Estimates for ideal, clean interfaces

Fe(110)/B-terminated aluminium diboride-type HfB₂(0001) was studied in surrogate r2SCAN+rVV10 (remark: this method has passed no lab check, and failed one on pairs that react), where its work of separation equals 5.1 J/m². Y(0001)/ZrO₂(210) (polar orthorhombic hafnia type) was studied in surrogate r2SCAN+rVV10 (remark: this method failed a lab check: a work of adhesion's change between two substrates), where its work of separation equals 2.29 J/m². I41/amd Zr9S2(001) on Ia-3 AgSbF6(100) was studied in surrogate r2SCAN+rVV10 (remark: this method failed a lab check: work of separation), where its work of separation equals 4.36 J/m². cubic MgPd(110)/hexagonal GaS(0001) was studied in surrogate r2SCAN+rVV10 (remark: this method failed a lab check: work of separation), where its work of separation equals 0.6 J/m². Within surrogate r2SCAN+rVV10, antifluorite Rh₂P(110)/tetragonal Ti₅Se₄(100) is found to have a work of separation of 1.42 J/m². Within surrogate r2SCAN+rVV10, cubic TiW(110) [bcc (110)]/AlB2-type YbSi₂(101̄1) is found to have a work of separation of 3.13 J/m². Within surrogate r2SCAN+rVV10, hexagonal LaGa₂(101̄2)/cubic GeTe(100) (remark: this method failed a lab check: work of separation) is found to have a work of separation of 1.71 J/m². trirutile-type Bi₂MgO₆(100)/cubic ZnSe(110) was studied in surrogate r2SCAN+rVV10, where its work of separation equals 1.32 J/m². Within surrogate r2SCAN+rVV10, P42/mnm IrO2(101) on I-4 InPS4(100) (remark: this method failed a lab check: work of separation) is found to have a work of separation of 0.99 J/m². I4/mmm Pt2Si(112) on I-4 BAsO4(100) was studied in surrogate r2SCAN+rVV10 (remark: this method failed a lab check: work of separation), where its work of separation equals 0.45 J/m². Within surrogate r2SCAN+rVV10, body-centered cubic Mo(100)/cubic Rb₂Se(110) (remark: this method failed a lab check: work of separation) is found to have a work of separation of 1.03 J/m². Within surrogate r2SCAN+rVV10, P-3m1 Ag2F(10-10) on Cmcm LaRh(010) is found to have a work of separation of 2.52 J/m².